Estimates for ideal, clean interfaces

NbB2(10-11)/AuZn(110) interface | estimated r2SCAN+rVV10 | separation work: 2.44 J/m^2
Pt(110)/ThNi2(0001) interface | estimated r2SCAN+rVV10 | separation work: 4.96 J/m^2
NaH(100)/ZnSb2O6(100) interface | estimated r2SCAN+rVV10 | separation work: 0.67 J/m^2
TiAl3(001)/CuBSe2(101) interface | estimated r2SCAN+rVV10 (remark: this method failed a lab check: work of separation) | separation work: 2.13 J/m^2
Pt(100)/InGaAs2(001) [zincblende (100)] interface | estimated r2SCAN+rVV10 (remark: this method failed a lab check: work of separation) | separation work: 2.92 J/m^2
P4/mmm TiAl(101) on Im-3m Nb(100) | estimated r2SCAN+rVV10 | separation work: 3.49 J/m^2
Cmc21 MoP2(111) on Fm-3m Ca(110) | estimated r2SCAN+rVV10 | separation work: 2.08 J/m^2
GaF3(0001)/LaSeF(0001) interface | estimated r2SCAN+rVV10 | separation work: 1.49 J/m^2
Rh2P(110)/BAs(110) interface | estimated r2SCAN+rVV10 (remark: this method failed a lab check: work of separation) | separation work: 2.07 J/m^2
Au(111)/KAgO(101) interface | estimated r2SCAN+rVV10 (remark: this method failed a lab check: work of separation) | separation work: 0.68 J/m^2
W5Si3(110)/In(001) interface | estimated r2SCAN+rVV10 | separation work: 2.39 J/m^2
Ag(111)/Mo2C(010) interface | estimated r2SCAN+rVV10 | separation work: 2.76 J/m^2
In(110)/HfS2(0001) interface | estimated r2SCAN+rVV10 (remark: this method failed a lab check: work of separation) | separation work: 0.43 J/m^2
hexagonal MoTe2(0001)/K2Pt(111) interface | estimated r2SCAN+rVV10 | separation work: 0.34 J/m^2
F-43m HfPdSn(110) on P42/nmc ZrO2(001) | estimated r2SCAN+rVV10 | separation work: 1.72 J/m^2
LiCl(001) (rock salt type) covered by Al(001) | estimated r2SCAN+rVV10 (remark: this method failed a lab check: a work of adhesion's change between two substrates) | ideal work of separation (W_sep): 0.24 J/m^2
TbAs(100)/Co2MnSi(110) interface | estimated r2SCAN+rVV10 | separation work: 2.06 J/m^2
Cmcm Nb2B3(010) on P21/m TaSe3(001) | estimated r2SCAN+rVV10 | separation work: 2.4 J/m^2
Mo2N(101)/Ti4O5(101) interface | estimated r2SCAN+rVV10 | separation work: 4.17 J/m^2
BaNb4O6(100)/InOF(101) interface | estimated r2SCAN+rVV10 (remark: this method failed a lab check: work of separation) | separation work: 2.3 J/m^2
Ta3N5(110) (pseudobrookite type) covered by Al(111) | estimated r2SCAN+rVV10 (remark: this method failed its lab check) | ideal work of separation (W_sep): 1.3 J/m^2
GaP(110)/ZrSe2(0001) interface | estimated r2SCAN+rVV10 | separation work: 0.22 J/m^2
P-43m Cu3TaS4(100) on Fd-3m ZnAl2O4(100) | estimated r2SCAN+rVV10 | separation work: 1.57 J/m^2
Pt(111)/Na4OI2(001) interface | estimated r2SCAN+rVV10 (remark: this method failed a lab check: work of separation) | separation work: 0.7 J/m^2